# Surrogate-model predictions (not first-principles results)

CdF₆GeIn in Cmcm, No. 63 / ML-r2SCAN+rVV10 / hole effective mass m_h*: 3.3 m_e
PbHf₀.₅Ge₀.₅O₃/PbTi₀.₇₅Ge₀.₂₅O₃, coherently strained to (001)-oriented BaSnO₃ / an ML model of a dielectric-dependent hybrid + spin-orbit coupling (remark: this method failed a lab check) / ΔE_v (first layer relative to the second layer): -0.16 eV
K in Ag at 600 K / ML-r²SCAN / free energy change per solute atom on segregation from the bulk to grain boundaries: -0.82 eV
Cd₄Te₅Zn in R3m, No. 160, Cd-site In (In(Cd)) / ML-HSE (remark: further charges may be stable) / E(+/0) - E_VBM: 1.59 eV
Al₂MgN₄Si in I4̄2m, No. 121, N-site Cl (Cl(N)) / ML-DD-RSH-CAM (remark: further charges may be stable) / E(+/0) - E_VBM: 4.82 eV
AlAs₃HgSi₅ in P1, No. 1, (2 2 1) slab / ML-r²SCAN / surface energy σ: 0.85 J/m²
NaTaO₃(120)/CuAu(101) interface / ML-r2SCAN+rVV10 (remark: this method failed a lab check) / ideal work of separation: 0.59 J/m²
O₅Sc₂Sn in Pnma, No. 62, (1 0 2) slab / ML-r²SCAN / surface energy σ: 0.94 J/m²
Ge₃O₉RaSr₂ in P1̄, No. 2 / ML-r²SCAN / modulus of rigidity: 31.7 GPa
CuRu₃ in Pm3̄m, No. 221, (1 1 1) slab / ML-r²SCAN / electron work function: 5.02 eV
CoLa on amorphous SiO2 / ML-r²SCAN (remark: a learned potential made the glass) / unrelaxed work of separation: 1.97 J/m²
Re₂P/CdTe(001) interface / ML-r2SCAN with HSE06 band edges (remark: this method failed a lab check) / electron barrier height: 0.51 eV
Ag(100)/ML WSSe (S side down) junction / ML-r2SCAN+rVV10 with HSE06 band edges (remark: this method failed a lab check) / electron barrier height: 0.39 eV
AlBr₄Tl in Pnma, No. 62, (0 0 1) slab / ML-r²SCAN / ionisation energy: 7.41 eV
amorphous As31Ga27Te29Se13 / ML-r2SCAN+rVV10 (remark: a learned potential made the glass) / Young's modulus E: 30.4 GPa
F-43m GaP(110) on I-42d ZnSnP2(110), fit 2 / ML-r2SCAN+rVV10 with HSE06 band edges / ΔE_v (film relative to the substrate): -0.13 eV
Ag2TaSbO6 in Pmn21 / ML-r2SCAN+rVV10 / CBM effective mass: 0.38 m_e
K₂MoO₁₀U₂ in P2₁/c, No. 14, (0 0 1) slab, from the bulk band edges / ML-HSE / ionisation energy: 7.37 eV
amorphous Sc₇₃S₂₇ / ML-r2SCAN+rVV10 (remark: a learned potential made the glass) / energy of formation ΔE_f: -0.99 eV per atom
Bi(0001)/ML HfSe₂ junction / ML-r2SCAN+rVV10 / unrelaxed work of separation W_sep: 0.29 J/m²
InSb(110) [F4̄3m]/Pt₂B(0001) [P6₃/mmc] interface / ML-r2SCAN+rVV10 (remark: this method failed a lab check) / ideal work of separation: 2.15 J/m²
amorphous 68.9Al₂O₃–19.8La₂O₃–11.3SiO₂ (mol%) / ML-r2SCAN+rVV10 (remark: a learned potential made the glass) / Young's modulus E: 115 GPa
LaAlO₃(0001) [R3̄c] with a ZrGe₂(001) [Cmcm] overlayer / ML-r2SCAN+rVV10 with HSE06 band edges (remark: this method failed a lab check) / electron barrier height: 1.15 eV
Al₂Ga₇Sr₄Zn₅ in C2/c, No. 15, (1 1 0) slab / ML-r²SCAN / surface energy σ: 0.85 J/m²